| compound | symmetry | theory | result |
|---|---|---|---|
| barium zirconium tungsten oxide (BaZrWO<sub>6</sub>) | No. 163 | ML-r²SCAN shifted to the HSE06 gap | refractive index for 589 nm light polarised normal to the c axis 2.05 |
| iridium tantalum sulfide (IrTa<sub>2</sub>S<sub>6</sub>) | No. 12 | ML-r²SCAN+rVV10 | imaginary part of the relative permittivity at 633 nm 3.8 |